compound; space group; system; method; remark; result
SrHg2In2; I4/mmm; -; ML-r²SCAN; -; resistivity ρ at 300 K 19.9 μΩ-cm
Sr2LaPaO6; #14; -; ML-r2SCAN+U and HSE06; -; high-frequency dielectric constant 3.66
LiTaIrGa; #216; Sn substitutional on Li (Sn_Li); ML-r2SCAN with HSE06 band edges; further charges may be stable; (0/−) CTL above the VBM 1.48 eV
amorphous Al0.89Si0.11O0.258N0.865; -; -; ML-r2SCAN with HSE06's shift; "a learned potential made the glass; this method failed a lab check"; estimated E_Tauc 4.11 eV
Rh2ZnSi; #123; (0 0 1) slab; ML-r²SCAN; -; surface energy σ 1.68 J/m^2
Zr2SbSn3; #123; (1 0 2) slab; ML-r²SCAN; -; vacuum work function 4.17 eV
Ir2P on Ge(110); -; -; ML-r2SCAN with HSE06 band edges; this method failed a lab check; electron injection barrier 0.54 eV
GaP0.375Sb0.625/AlAs0.625P0.375 heterostructure on a (001) Al0.6875Ga0.3125As substrate; -; -; ML-HSE06 with spin–orbit coupling; this method failed a lab check; valence band discontinuity ΔE_v (positive if higher in GaP0.375Sb0.625) 1.36 eV
ZnCO3; #62; -; ML-r2SCAN+U; -; modulus of rigidity 51 GPa
face-centered cubic Pd; -; Sb at infinite dilution; ML-r²SCAN; -; dissolution energy from the elemental solute -1.73 eV
1L-TiS3/Pd(110); -; -; ML-r2SCAN+rVV10; -; unrelaxed W_sep 1.84 J/m^2
Fr4NaSc2AgF12; #2; Gd substitutional on Ag (Gd_Ag), in the growth that favours it most; ML-r2SCAN with HSE06 band edges; further charges may be stable; formation energy with the Fermi level at midgap 1.87 eV
TiMn12; #115; (0 0 1) slab; ML-r²SCAN; -; DFT-r2SCAN CO adsorption energy -2.32 eV
PdSi(011) on Gd3GaO6(110); -; -; ML-r2SCAN+rVV10; this method failed a lab check; interfacial work of separation 1.51 J/m^2
Ca2BeO3; #44; Be on the Ca site (Be_Ca), in the growth that favours it most; ML-r2SCAN with HSE06 band edges; further charges may be stable; formation energy with the Fermi level at midgap 1.42 eV
Lu3NiSi8; #221; Si hopping between interstitial positions, path: the easiest; ML-r2SCAN on a learned potential's paths; -; diffusion energy barrier 0.53 eV
β-Ga2O3/β-Al1.5In0.5O3 heterostructure on a (−201) β-In0.5Ga1.5O3 substrate; -; -; an ML model of a dielectric-dependent hybrid with spin–orbit coupling; this method failed a lab check; conduction band discontinuity ΔE_c (positive if higher in β-Al1.5In0.5O3) 1.11 eV
amorphous (La2O3)0.326(HfO2)0.551(Sc2O3)0.123; -; -; ML-r2SCAN with HSE06's shift; "a learned potential made the glass; this method failed a lab check"; estimated E_Tauc 5.40 eV
Rh(001) in contact with BeAl2O4(100); -; -; ML-r2SCAN+rVV10 with HSE06 band edges; -; electron injection barrier 5.41 eV
CaCdSeO; #160; -; ML-r2SCAN+rVV10; -; formation energy from the elements -1.88 eV/atom
BaIrO4; C2/c; Ba migration by the vacancy mechanism, charge: 2, path: the easiest; ML-r2SCAN on a learned potential's paths; -; diffusion energy barrier 0.92 eV
wurtzite-stannite Cu2MgSnS4; -; Cu hopping between interstitial positions, ion charge: 1, path: the easiest; ML-HSE06 on a learned potential's paths; -; diffusion energy barrier 0.21 eV
Ca(001) in contact with BeO(10−10); -; -; ML-r2SCAN+rVV10; this method failed a lab check; interfacial work of separation 0.57 J/m^2
trigonal GeO2(10-11)/CuGaSe2(110) interface; -; -; ML-r2SCAN+rVV10 with HSE06 band edges; -; valence band discontinuity ΔE_v (positive if higher in GeO2) -3.31 eV